ML estimates for real and hypothetical materials (not calculations)

When the a-Hf₀.₉La₀.₁O₁.₉₅/GaN interface is calculated with ML-r²SCAN with hybrid band edges (remark: a learned potential made the glass; this method failed a lab check), the CBO (barrier for electrons) is 1.88 eV.
When Nb3O7F in Cmmm is calculated with ML-r²SCAN (remark: without LO-TO splitting), the highest optical phonon frequency at Γ is 895 cm⁻¹.
We ran ML-r²SCAN on Sm₂YBi₃Ir₆ in Cm, monoclinic and found that its ΔEf is -0.48 eV per atom.
We ran ML-r²SCAN on HfZrAu in P4/mmm, tetragonal and found that its plasma frequency ωp is 3.44 eV.